Neither calculated nor measured, every value below is a machine-learned model's estimate of what the named method would find. Some random noise has been added.

The dopant segregation energy (positive if the dopant prefers the semiconductor interior to every interface site) obtained with estimated DFT-r2SCAN for a single Se atom replacing Ge at the interface that Ge(001) forms with HfGe₂ (C49) (remark: an idealized interface) is -3.4 eV.
For the Ru interstitial at the interface that Si(001) forms with Y₅Ge₃ (remark: an idealized interface), estimated DFT-r2SCAN gives the dopant segregation energy as -2.16 eV.
For an interstitial Na atom at the junction of LaSi₂ and Ge(001) (remark: an idealized interface), we find the estimated DFT-r2SCAN interfacial dopant segregation energy to be -1.3 eV.
The short answer is that the estimated DFT-r2SCAN interface segregation energy (referenced to the dopant inside the semiconductor, negative if the best interface site attracts it) for Ni at an interstitial site placed at the Er₃Si₅-on-Si(110) interface (remark: an idealized interface) is about -2.3 eV.
Estimated minimum segregation energy (interface minus semiconductor interior, at the most favourable site) for N on a host lattice site at the interface that Si(001) forms with amorphous In₀.₈Nb₀.₂O₁.₇ (remark: an idealized interface; a learned potential made the glass) (estimated DFT-r2SCAN): -1.98 eV.
With the estimated DFT-r2SCAN functional, the segregation energy (energy change on moving the dopant from inside the semiconductor to its most stable interface site) for an interstitial W atom at the amorphous TiO₂/Si(001) interface (remark: an idealized interface; a learned potential made the glass) works out to -0.22 eV.
System: interstitial S at the interface of Mo on SiGe(001) (remark: an idealized interface); functional: estimated DFT-r2SCAN; segregation energy per dopant atom: about -3.34 eV.
Using estimated DFT-r2SCAN, we find that the bulk-to-interface segregation energy for the Ca/Ge(001) interface with C on a host lattice site (remark: an idealized interface) is -0.9 eV.
The estimated DFT-r2SCAN prediction for the minimum segregation energy (interface minus semiconductor interior, at the most favourable site) of the ErBi/Si(111) interface with interstitial Ag (remark: an idealized interface) is -3.33 eV.
The entry for Zn on a host lattice site at the interface of Si(111) with an overlayer of Y₂In (remark: an idealized interface) records the estimated DFT-r2SCAN segregation energy per atom (most stable interface position minus a position inside the semiconductor) as -2.0 eV.
Applied to a single P atom replacing Si at the interface between W and Si(111) (remark: an idealized interface), estimated DFT-r2SCAN gives the segregation energy (negative when the best interface site is more stable than a site inside the semiconductor) as -0.86 eV.
The table lists the estimated DFT-r2SCAN interface segregation energy (referenced to the dopant inside the semiconductor, negative if the best interface site attracts it) for a single Nb interstitial at the interface of amorphous HfO₁.₂₂N₀.₅₂ on SiGe(001) (remark: an idealized interface; a learned potential made the glass) as -1.5 eV.
For the LaGe/Si(001) interface with interstitial Nb (remark: an idealized interface), the segregation energy (energy change on moving the dopant from inside the semiconductor to its most stable interface site) at the estimated DFT-r2SCAN level of theory is -1.2 eV.
Estimated DFT-r2SCAN puts the minimum segregation energy (interface minus semiconductor interior, at the most favourable site) for an extra Fe atom between lattice sites at the interface of Si(110) with an overlayer of ZrGa (remark: an idealized interface) at about -2.3 eV.
Estimated DFT-r2SCAN puts the segregation energy (final minus initial energy as the dopant leaves the semiconductor interior for the best interface site) for the Ag_i defect at the junction of HfGe₂ and Ge(001) (remark: an idealized interface) at -2.2 eV.
For amorphous Al₀.₆Nd₀.₄O₁.₅ on Si(001) with the Be-on-Si substitution at the interface (remark: an idealized interface; a learned potential made the glass), estimated DFT-r2SCAN gives the interfacial segregation energy as about -1.66 eV.
The interfacial segregation energy (energy at the preferred interface site, taking the semiconductor interior as zero) for the C-on-Si substitution at the boundary between SiGe(001) and a film of amorphous Dy₀.₉Si₀.₁O₁.₅₅ (remark: an idealized interface; a learned potential made the glass), according to estimated DFT-r2SCAN, is -1.2 eV.
The estimated DFT-r2SCAN functional places the bulk-to-interface segregation energy for substitutional Se at the junction of Ta and Ge(001) (remark: an idealized interface) at about -2.5 eV.
